Formula; Symmetry; Method; Formation energy per atom [eV/atom]
IrGaAl4; R32; ML-r2SCAN; -0.46
Al₅As₄Hg₆NaS₈; R3m, No. 160; ML-r²SCAN+rVV10; -0.62
Ni2WO5; P-1; ML-r²SCAN+U; -1.68
Al₂Tc; Fd3̄m, No. 227; ML-r2SCAN; -0.35